Machine-learning estimates, not calculations

We ran estimated r²SCAN+rVV10 on Pm-3m SrHg(100) on Fdd2 Y3Ge5(011) and found that its work of separation is 1.95 J/m².
We ran estimated r²SCAN+rVV10 on Fm-3m Ni(100) on P-62m Pd2Si(11-21) and found that its work of separation is 4.04 J/m².
We ran estimated r²SCAN+rVV10 on the cubic RuS2(100)/tetragonal Cu2CdGeSe4(001) interface and found that its work of separation is 1 J/m².
We ran estimated r²SCAN+rVV10 on the hexagonal Hf(0001)/rhombohedral TlBiTe2(01-12) interface (remark: this method failed a lab check: work of separation) and found that its work of separation is 2.18 J/m².
We ran estimated r²SCAN+rVV10 on P4/mbm Mo3B2(100) on Fm-3m PbSe(100) (remark: this method failed a lab check: work of separation) and found that its work of separation is 2.67 J/m².
When Cu(001) on PbWO4(101) (scheelite structure) is calculated with estimated r²SCAN+rVV10 (remark: this method failed a lab check: a work of adhesion's change between two substrates), the work of separation is 0.72 J/m².
We ran estimated r²SCAN+rVV10 on the tetragonal NbP(103)/rhombohedral RbTmS2(10-14) interface (remark: this method failed a lab check: work of separation) and found that its work of separation is 0.72 J/m².
When Fm-3m Co2MnSi(111) on P2/c ZnWO4(110) is calculated with estimated r²SCAN+rVV10 (remark: this method failed a lab check: work of separation), the work of separation is 2.22 J/m².
We ran estimated r²SCAN+rVV10 on P3112 V6C5(0001) on Pm-3m ErMg(100) and found that its work of separation is 3.83 J/m².
We ran estimated r²SCAN+rVV10 on the monoclinic MoO2(010)/cubic CoSi2(111) interface and found that its work of separation is 1.7 J/m².
We ran estimated r²SCAN+rVV10 on I4/mmm La2O2Te(102) on R-3m RbHoS2(10-11) and found that its work of separation is 0.76 J/m².
We ran estimated r²SCAN+rVV10 on the α-Ti3SiC2(0001)/hexagonal Hf(10-10) interface and found that its work of separation is 4.67 J/m².
We ran estimated r²SCAN+rVV10 on the hexagonal Ta5N6(0001)/rhombohedral Ti2O3(0001) interface and found that its work of separation is 4.73 J/m².
When the anti-ThCr2Si2-type La2BiO2(101)/δ-NbN(100) interface is calculated with estimated r²SCAN+rVV10, the work of separation is 1.03 J/m².
When the half-Heusler NbFeSb(110)/tetragonal ZnSnAs2(110) interface is calculated with estimated r²SCAN+rVV10, the work of separation is 2.41 J/m².
When I41/amd Sn(100) on Im-3m K(111) is calculated with estimated r²SCAN+rVV10, the work of separation is 0.74 J/m².
When the orthorhombic PdSi(011)/trigonal B2O3(01-11) interface is calculated with estimated r²SCAN+rVV10 (remark: this method failed a lab check: work of separation), the work of separation is 0.41 J/m².
We ran estimated r²SCAN+rVV10 on a film of Pd(111) on diamond-structured C(001) (remark: this method failed its lab check) and found that its work of separation is 3.75 J/m².
We ran estimated r²SCAN+rVV10 on the AlB2-type ThNi2(10-10)/cubic TiNiSn(110) interface (remark: this method failed a lab check: work of separation) and found that its work of separation is 3.74 J/m².
We ran estimated r²SCAN+rVV10 on Im-3m Fe(100) on P63/mcm Zr5Al3C(0001) and found that its work of separation is 3.83 J/m².
When the CsCl-type ThTe(110)/orthorhombic Si2N2O(110) interface is calculated with estimated r²SCAN+rVV10 (remark: this method failed a lab check: work of separation), the work of separation is 2.12 J/m².
When the hexagonal NiAs(10-11)/trigonal BaSb2O6(11-20) interface is calculated with estimated r²SCAN+rVV10 (remark: this method failed a lab check: work of separation), the work of separation is 1.16 J/m².
We ran estimated r²SCAN+rVV10 on the hexagonal Nb2GaC(0001)/antifluorite K2S(111) interface (remark: this method failed a lab check: work of separation) and found that its work of separation is 0.84 J/m².
When the tetragonal KGa3(112)/cubic LaP(100) interface is calculated with estimated r²SCAN+rVV10, the work of separation is 0.96 J/m².